Estimated by a model fitted to DFT

Within ML-predicted r2SCAN+rVV10, orthorhombic Sr2PdO3(001) with a cubic Laves phase YPt2(110) overlayer (remark: this method failed a lab check: work of separation) is found to have a W_sep of 1.72 J m⁻². Within ML-predicted r2SCAN+rVV10, tetragonal MgH2(101) with an α-Ti3SiC2(0001) overlayer (remark: this method failed a lab check: work of separation) is found to have a W_sep of 2.74 J m⁻². Within ML-predicted r2SCAN+rVV10, orthorhombic Pt2Ge3(100) with an α-Th(100) overlayer is found to have a W_sep of 3.6 J m⁻². orthorhombic CuSe2(010) with an orthorhombic Ti9Se2(010) overlayer was studied in ML-predicted r2SCAN+rVV10, where its W_sep equals 2.56 J m⁻². tetragonal BaO2(110) with a full-Heusler Co2FeAl(111) overlayer was studied in ML-predicted r2SCAN+rVV10 (remark: this method failed a lab check: work of separation), where its W_sep equals 2.93 J m⁻². cubic ScPt3(100) with a Pu2C3-type Y2C3(100) overlayer was studied in ML-predicted r2SCAN+rVV10, where its W_sep equals 3.24 J m⁻². F-43m ScNiBi(110) on P42/mnm MgH2(100) was studied in ML-predicted r2SCAN+rVV10, where its W_sep equals 1.31 J m⁻². Fm-3m LaBi(100) on I41/amd Zr9S2(001) was studied in ML-predicted r2SCAN+rVV10, where its W_sep equals 1.8 J m⁻². tetragonal Ir3Si(101) with a tetragonal TiAl(001) overlayer was studied in ML-predicted r2SCAN+rVV10, where its W_sep equals 6.04 J m⁻². cubic LaRu2(111) with a body-centered cubic K(110) overlayer was studied in ML-predicted r2SCAN+rVV10, where its W_sep equals 0.72 J m⁻². Within ML-predicted r2SCAN+rVV10, a Sr(001)/Ni2Si(210) stack (remark: this method has passed no lab check, and failed one on pairs that react) is found to have a W_sep of 1.87 J m⁻². Within ML-predicted r2SCAN+rVV10, orthorhombic AlGaN2(100) [wurtzite (11-20)] with a tetragonal Mo5Ge3(101) overlayer (remark: this method failed a lab check: work of separation) is found to have a W_sep of 2.52 J m⁻². cubic GeTe(110) with a cubic antiperovskite K3OI(110) overlayer was studied in ML-predicted r2SCAN+rVV10, where its W_sep equals 0.34 J m⁻². Within ML-predicted r2SCAN+rVV10, orthorhombic CrB(021) with an orthorhombic PtGe(001) overlayer is found to have a W_sep of 3.57 J m⁻². Within ML-predicted r2SCAN+rVV10, cubic V3Si(100) with a tetragonal MnIr(101) overlayer is found to have a W_sep of 4.49 J m⁻². Within ML-predicted r2SCAN+rVV10, P-3m1 MgBe2N2(0001) on R-3m NaLuS2(0001) is found to have a W_sep of 0.35 J m⁻².